Rough figures, taken from calculations and perturbed at random

Task: estimate the approximate HSE06 result for the Sn_Ga-V_Ga pair in β-Ga2O3 (remark: Sn_Ga–v_Ga can rearrange into a lower defect).
Answer: transition level for 0/-2 relative to the VBM 1.41 eV

Q: What does approximate HSE06 give for a nearest-neighbor pair of a missing O atom and La on the Al site in α-Al2O3 (remark: a lower state of La_Al–v_O(+3) may be missing)?
A: The transition level for +3/+2 relative to the VBM is -0.08 eV.

Q: What does approximate HSE06 give for substitutional Ti on the Zr site immediately neighbouring La occupying one Zr site in monoclinic ZrO2?
A: The location of ε(0/-1) above the valence band edge is 1.22 eV.

Task: estimate the approximate HSE06 result for an interstitial Si atom and substitutional Ge on the Si site on neighbouring sites in silicon.
Answer: +2/0 thermodynamic level (from VBM) 0.47 eV

Q: What does approximate HSE06 give for B on Ga's site next to Sc on Ga's site in wurtzite GaN?
A: The +1/0 ionization level above the VBM is 0.17 eV.

Q: What does approximate HSE06 give for substitutional Sb on the Si site as a nearest neighbour of a single O interstitial in zinc-blende SiGe [F-43m] (an ordered alloy)?
A: The position of the +1/-1 level above the VBM is 1.28 eV.

Q: What does approximate HSE06 give for C on O's site next to Si on Hf's site in monoclinic HfO2?
A: The +4/+3 ionization level above the VBM is 2.97 eV.

Task: estimate the approximate HSE06 result for a N vacancy beside a Ge atom occupying a Si site in β-Si3N4.
Answer: transition level above valence band (0/-1) 2.46 eV